InxAl1−xP (x = 0.75)/InxGa1−xAs (x = 0.1875) (substrate: GaSb(001)) by ML-HSE06 + SOC (remark: this method failed a lab check) => ΔE_c (In0.1875Ga0.8125As relative to In0.75Al0.25P) -0.60 eV
In0.125Al0.875As0.8125Sb0.1875/Al0.4375Ga0.5625As0.5625P0.4375 on In0.5625Ga0.4375P(110) by ML-HSE06 + SOC (remark: this method failed a lab check) => ΔE_c (Al0.4375Ga0.5625As0.5625P0.4375 relative to In0.125Al0.875As0.8125Sb0.1875) 0.21 eV
Al0.6875Ga0.3125P/Al0.375Ga0.625P on Al0.125Ga0.875P(001) by ML-HSE06 + SOC (remark: this method failed a lab check) => ΔE_c (Al0.375Ga0.625P relative to Al0.6875Ga0.3125P) 0.20 eV
ZnxCd1−xSe (x = 0.4375)/InxAl1−xP (x = 0.5625) (substrate: In0.125Al0.875As(001)) by ML-HSE06 + SOC (remark: this method failed a lab check) => ΔE_c (In0.5625Al0.4375P relative to Zn0.4375Cd0.5625Se) 0.65 eV
InxGa1−xAs (x = 0.625)/InxAl1−xAs (x = 0.125) (substrate: InP(110)) by ML-HSE06 + SOC (remark: this method failed a lab check) => ΔE_c (In0.125Al0.875As relative to In0.625Ga0.375As) 0.84 eV
Al0.875Ga0.125As0.875P0.125/AlP (substrate: GaAs(110)) by ML-HSE06 + SOC (remark: this method failed a lab check) => ΔE_c (AlP relative to Al0.875Ga0.125As0.875P0.125) -0.33 eV
In0.3125Ga0.6875As0.4375P0.5625/Al0.8125Ga0.1875As0.75Sb0.25 (substrate: GaAs(110)) by ML-HSE06 + SOC (remark: this method failed a lab check) => ΔE_c (Al0.8125Ga0.1875As0.75Sb0.25 relative to In0.3125Ga0.6875As0.4375P0.5625) 0.00 eV
Si1−xGex (x = 0.78125)/Si1−xGex (x = 0.875) (substrate: Si0.78125Ge0.21875(001)) by ML-HSE06 + SOC (remark: this method failed a lab check) => ΔE_c (Si0.125Ge0.875 relative to Si0.21875Ge0.78125) 0.04 eV